None of the values below was calculated or measured; each is a machine-learned estimate of what the named method would yield. Some random noise has been added.

In the surrogate DFT-HSE06 description of substitutional Li on the Ge site adjacent to a Ta interstitial (Li_Ge–Ta_i) in zinc-blende SiGe (an ordered alloy), the E_bind (positive if bound) for neutral defects is about 2.0 eV.
As for a B–N defect pair (B_i–N_i) in bixbyite In2O3, the binding energy (positive if they attract) (between neutral defects) with surrogate DFT-HSE06 comes out at 3.1 eV.
System: the complex formed by the Nb interstitial and Pt at a substitutional site in diamond cubic silicon (Fd-3m, #227); functional: surrogate DFT-HSE06; binding energy (positive if they attract) (between neutral defects): 1.69 eV.
Result for C replacing P paired with Mo at an interstitial site in InP, surrogate DFT-HSE06 level, Eb (energy released on pairing) for neutral defects: 2.2 eV.
Checked the surrogate DFT-r2SCAN work of separation (relaxed separated slabs minus the joined interface, per unit area, with the impurity on its preferred side) for In (101) deposited over 8.8e14 atoms/cm² of silicon on TaN-terminated Ta2N (11-21) (remark: not checked against measurements) and got about 0.9 J m-2.
Going by surrogate DFT-r2SCAN, the best-site segregation energy for an interface between ErAs (rock salt) and Si (001) containing magnesium substituting for Si (remark: an idealized interface) should be -3.0 eV.
Property: separation energy per unit area (after relaxation, impurity kept on the side that minimizes the energy); system: an overlayer of NiAl (110) on MgF2 (110) with manganese at 12.6 atoms per nm² at the buried interface (remark: this method failed a lab check: a work of adhesion's change between two substrates); surrogate r2SCAN+rVV10 value: 0.4 J m-2.
Within surrogate DFT-r2SCAN, the interfacial work of separation (both surfaces relaxed, impurity retained by the one that binds it more strongly) for the In (101)/Al-terminated V2AlC (0001) junction incorporating sulfur at 1/4 monolayer coverage (remark: not checked against measurements) comes to 0.44 J m-2.
Note on hydrogen at an interstitial site at the plane of contact between a-Al2Hf2O7 and Si (001) (remark: an idealized interface; a learned potential made the glass): dopant segregation energy with surrogate DFT-r2SCAN is -0.6 eV.
What does surrogate DFT-HSE06 give for the pairing energy (energy released on pairing) for neutral defects of C on N's site next to O on N's site in BN (F-43m)? 4.17 eV.
The short answer is that the surrogate DFT-r2SCAN relaxed separation work (lower of the values for leaving the impurity on the film or on the substrate) for the Pb (111)/MgO (110) stack with oxygen at 8.7 atoms per nm² between the layers (remark: not checked against measurements) is about 0.5 J m-2.
For a film of Sb (0001) on Ta2C (01-11) with 4.9e14 nitrogen atoms per square centimetre at the interface (remark: this method has passed no lab check, and failed one on pairs that react), we find the surrogate r2SCAN+rVV10 relaxed film-substrate work of separation to be 0.63 J m-2.
[surrogate DFT-HSE06] The pairing energy (neutral pair from neutral constituents, positive if bound) for a pair made of an Ag substitutional on Si and an interstitial B atom in zinc blende SiGe (ordered arrangement of the alloy atoms) is about 3.02 eV.
Within the surrogate r2SCAN+rVV10 approximation, the work of separation (relaxed separated slabs minus the joined interface, per unit area, with the impurity on its preferred side) for an interface holding 9.8e14 magnesium atoms per square centimetre between Pt (111) and VN (001) (remark: this method has passed no lab check, and failed one on pairs that react) takes the value 2.40 J m-2.
